formula	symmetry	theory	modulus of rigidity [GPa]
P3Ni4	I4/mmm, tetragonal	ML-r2SCAN	58
Rh2In5	C2/m, monoclinic	ML-r2SCAN	36
SrZnAg4	P-6m2	ML-PBEsol	27
TbCoCu	Imma, orthorhombic	ML-r2SCAN	37
BaIr4B4	P42/n	ML-r2SCAN	87
Ba2Ca2Bi3	C2/m, monoclinic	ML-r2SCAN+rVV10	16
Pb31VSe32	Pm-3m, cubic	ML-r2SCAN+rVV10	30
NaGa4	I4/mmm, tetragonal	ML-r2SCAN	25
Y4MnAl3	P4/mmm, tetragonal	ML-r2SCAN	38
K8GeBi7S16	P4, tetragonal	ML-r2SCAN+rVV10	18
BaTi2FeCo7Cu4	I4/mmm	ML-r2SCAN	47
NaCuTe2	P4/nmm	ML-r2SCAN+rVV10	13
Hf4Th3ZrO16	Pmma, orthorhombic	ML-PBEsol	90
Ni47Ge16Pb	I4/mmm, tetragonal	ML-r2SCAN	88
La4V5Ge4O22	Cc, monoclinic	ML-r2SCAN+U	77
La2CuP3Se2S8	P-4, tetragonal	ML-r2SCAN+rVV10	19